# Output of a DFT surrogate for materials that may not exist (not first-principles results)

* InAs/InxGa1−xP (x = 0.875) (substrate: GaSb(110)): ML-HSE06 + SOC (remark: this method failed a lab check) valence band offset (InAs relative to In0.875Ga0.125P) 0.21 eV
* In0.5Ga0.5As/ZnS0.3125Te0.6875 on Si(001): ML-HSE06 + SOC (remark: this method failed a lab check) valence band offset (In0.5Ga0.5As relative to ZnS0.3125Te0.6875) 0.20 eV